- cubic ZrRu(100)/tetragonal barium peroxide (001): ML-r2SCAN+rVV10 d_min (film–substrate) 1.98 Å
- trigonal gallium phosphate (0001)/tetragonal PZT 50/50 (110) [perovskite (100)]: ML-r2SCAN+rVV10 d_min (film–substrate) 1.83 Å
- cubic aluminum phosphide (110)/cubic silver chloride (110), lattice match 3: ML-r2SCAN+rVV10 d_min (film–substrate) 2.21 Å
- orthorhombic Gd₃NbO₇(100)/cubic potassium tantalate (110): ML-r2SCAN+rVV10 d_min (film–substrate) 2.04 Å
- P63/mmc BN(0001) on Pm-3m Ca3PN(110): ML-r2SCAN+rVV10 d_min (film–substrate) 2.83 Å
- P6422 TaSi2(0001) on P42/mnm GeO2(100): ML-r2SCAN+rVV10 d_min (film–substrate) 1.72 Å
- rhombohedral aluminum carbide (0001)/zinc-blende zinc telluride (110): ML-r2SCAN+rVV10 d_min (film–substrate) 2.29 Å
- CaFe2O4-type strontium yttrium oxide (001)/monoclinic strontium metasilicate (111̄): ML-r2SCAN+rVV10 d_min (film–substrate) 2.22 Å
- orthorhombic ScAlN₂(110) [wurtzite (10-10)]/orthorhombic dicalcium silicate (100): ML-r2SCAN+rVV10 d_min (film–substrate) 1.93 Å
- orthorhombic Bi₂TeO₆(110)/tetragonal Ba₄Sb₂O(001): ML-r2SCAN+rVV10 d_min (film–substrate) 2.43 Å
- fcc aluminum(100)/cubic gallium arsenide (100), lattice match 2: ML-r2SCAN+rVV10 d_min (film–substrate) 2.49 Å
- cubic LaMg₂(111)/cubic zirconium oxysulfide (110): ML-r2SCAN+rVV10 d_min (film–substrate) 2.16 Å